Learned estimates of DFT results for real and hypothetical materials (not calculations):

compound; space group; method; estimated band gap [eV]
B3Te; No. 65; ML-r2SCAN+rVV10; 1.71
Ga2Cu2SSe3; No. 5; ML-r2SCAN+rVV10; 0.73